# Predictions of a model fitted to DFT for materials that may not exist (not calculations)

[ML-r²SCAN] Pt2CdNa2O6 (No. 12): estimated direct gap E_g,dir with spin-orbit coupling included = 2.13 eV